crystal; space group; system; functional; remark; result
Hf3Mo on amorphous HfO2 with 4.5 O/nm² between them; -; -; ML-DFT (r2SCAN); a learned potential made the glass; work per unit area to separate the interface without relaxation 3.5 J/m2
Au1 Ba5 Sb3; P63/mcm, no. 193; -; ML-DFT (r2SCAN); -; formation energy -1.2 eV atom⁻¹
amorphous PbSeS (atomic ratio Pb:Se:S = 33:11:56); -; -; ML-r²SCAN with HSE06's shift; "a learned potential made the glass; this method failed a lab check"; predicted optical band gap Eg from the Tauc plot 1.5 eV
cubic HfN(100) with an antifluorite Li2O(111) overlayer; -; -; ML-r²SCAN+rVV10; this method failed a lab check; work of separation W_sep 1.0 J/m2
C6H10AcN3O11P2; C2/c; -; ML-r²SCAN+rVV10; -; predicted band gap Eg 4.1 eV
Ge1 O6 Y2 Zn1; Ibca, no. 73; neutral O vacancy, O-rich growth conditions; ML-DFT (r2SCAN); -; formation energy 4.5 eV
Al0.375Ga0.625P/GaAs0.0625P0.9375, pseudomorphic on GaP(001); -; -; ML-HSE06+SOC; this method failed a lab check; Ev(first layer) - Ev(second layer) -0.3 eV
AlSb/Al0.25Ga0.75As0.625Sb0.375 on GaAs(001); -; -; ML-HSE06+SOC; this method failed a lab check; Ev(first layer) - Ev(second layer) 0.3 eV
Bi1 Ca1 Li7; P3m1, no. 156; -; ML-r²SCAN+rVV10; -; free-carrier plasma frequency 3.5 eV
In0.1875Al0.625Ga0.1875As/In0.125Al0.875P, pseudomorphic on GaAs(001); -; -; ML-HSE06+SOC; this method failed a lab check; Ec(second layer) - Ec(first layer) -0.5 eV
N6 Ti3 V2; P63/mmc, no. 194; -; ML-DFT (r2SCAN); -; intrinsic resistivity at 300 K 83 μΩ·cm
Cu2Au6Ga; P42/mnm; -; ML-DFT (r2SCAN); -; modulus of rigidity (G) 22 GPa